Estimates, from a fitted model

Columns: ML-estimated band gap E_g [eV]; ML-estimated thermal conductivity [W/(m K)]
La7Sc3Lu3Sb3O27 = 4.38 1.5
Ge0.99N0.01 = 0.64 13
Cd7Cl5InS6 = 2.77 1.0
CaScSn4N7 = 2.08 6.5
Cu3NbS2.74Se1.26 = 2.34 2.9
Cs2PtCl5.1F0.9 = 2.11 0.58
NNaZn = 1.43 7.1
Cd4GeS5.75Se0.25Co0.005 = 2.48 1.6
HoAs2BiO8 = 3.74 2.2
KLa0.5Nd0.5S2 = 3.58 2.2
BiIn2Ga0.5Al0.5Se6 = 1.47 0.52
Ca0.92Ba0.08SiO3 = 7.15 2.6
BaAlCdF7 = 7.26 1.4
InP0.99Sb0.01 (F-43m) = 1.34 35
GeGa = 0.72 16
Ho2B(PO4)3 = 7.89 3.1
K2Cu2S9Si3 = 2.32 1.2
Rb3CeBr6 = 3.10 0.65
Sr10GeS3O21 = 5.21 1.4
SiW7Se16 = 1.45 10
Cu1.93Zn0.98Si1.03Se3.6S0.4 = 2.27 1.5
BaPd(BrO3)4 = 2.25 1.5
CsY0.58Te1.42O6 = 3.04 2.0
Cd0.3Ca2.7Fe2O5Cl2 = 2.00 4.5